Estimates, from a fitted model

Each compound, then its ML-estimated linear thermal expansion coefficient [10⁻⁶/K]
RbEr(CrSe4)2 = 17.5
K3PO4 (tripotassium phosphate) = 27.1
EuFeH2O4 = 10.0
Tb0.91Ba0.09MnO3 (terbium barium manganese oxide) = 8.8
Ca2HoTaO6 (calcium holmium tantalum oxide) = 9.0
KYb(CrO4)2 = 13.5
ErB2Pt2C = 7.7
Hf0.1Nb0.9Ge0.94 (hafnium niobium germanide) = 9.0